Approximate values: calculated results with some random noise added.

For the hole barrier from MoSe2 into WSTe for 1L-WSTe/1L-MoSe2 (remark: this method failed a lab check: barrier for holes), the approximate r2SCAN+rVV10 with HSE06 band edges value is -1.26 eV.
Approximate r2SCAN+rVV10 with HSE06 band edges predicts the hole barrier from WSSe into Mo0.25W0.75Te2 for Mo0.25W0.75Te2 on WSSe (remark: this method failed a lab check: barrier for holes) to be -0.30 eV.
Question: For the interface of MgS0.5625Se0.4375 with MgSe0.8125Te0.1875, pseudomorphic on InP(001), what is the electron barrier from MgS0.5625Se0.4375 into MgSe0.8125Te0.1875 in approximate HSE06+SOC? Answer: -0.2 eV.
If you need the segregation energy per defect for a Σ7(123) grain boundary in Mo with S in hole 2, approximate r2SCAN (Ansatz, on a learned potential's structure, mesh ang: 32) gives about -3.26 eV.
System: the Al0.5Ga0.5As/GaAs(001) heterojunction with an interfacial Bi_As defect (2D concentration of 1.56×10¹⁴ atoms per cm²); functional: approximate HSE06 hybrid DFT; shift in band alignment of Al0.5Ga0.5As with respect to GaAs: -0.01 eV.
Next is 1L-MgCl2/1L-SnS2, where approximate r2SCAN+rVV10 with HSE06 band edges puts the electron barrier from SnS2 into MgCl2 at about 3.48 eV.
For the Pt–vacancy pair moving on the Mo sublattice in Mo (molybdenum), the solute-vacancy binding energy (positive = attractive) at the approximate r2SCAN meta-GGA level of theory is 0.70 eV.
The short answer is that the approximate HSE06+SOC segregation energy relative to the bulk for sample 4 of the contact of amorphous Ti0.50(Si,Ge)0.50 on Si0.5Ge0.5 with Ge replaced by Al at plane 4, site 3 (1 Ge and 3 Si neighbours) is about -0.4 eV.
Note that the approximate r2SCAN+rVV10 with HSE06 band edges electron barrier from MoTeS into WTe2 for 1L-WTe2/1L-MoTeS (remark: unreliable, as it has next to no gap) is 0.71 eV.
The approximate r2SCAN meta-GGA functional places the energy difference ΔE (Ga site in the bulk-like region of GaN minus main interfacial site) for the Mn-on-Ga or Mn-on-In substitutional defect at the interface of In0.25Ga0.75N on (0001) GaN (2D concentration of 2.85×10¹⁴ atoms per cm²) (remark: a nearly equal site gives another shift) at about 0.20 eV.
